Estimates, from a fitted model

# ML-estimated C44 [GPa]
TlSb0.16Bi1.84 is 8
CeFe4Al8 intermetallic is 68
MnNbCu intermetallic is 80
HfRu2Si2 (hafnium ruthenium silicide) is 80
SiF3.92H0.08 is 7.6